compound	space group	theory	lead of parallel spins over the best other order [meV per magnetic atom]
Zn3Fe2SiSe8	C2/m	ML-r²SCAN	-361
Ge2 Mo1 O5	#63	ML-r²SCAN	-17
Fe4Ga5Si	P3m1	ML-r²SCAN	-17
Co1 Cu1 O3	#70	ML-r2SCAN+U	-8
Eu4 Ga3 Li1 N6	#229	ML-r²SCAN	12
Ba1 Ca1 Co1 O4	#42	ML-r2SCAN+U	-11
Cr1 S6 U2	#14	ML-r²SCAN	7
Co7 Ni2 Te1	#147	ML-GGA-PBEsol	7
manganese mononitride	#225	ML-r²SCAN	-77
B6 Ga2 Mn21	#225	ML-r²SCAN	-124
Co1 Mn1 O4 Sr2	#14	ML-r2SCAN+U	-83
Ba3 La6 N5 Ni9	#71	ML-GGA-PBEsol	0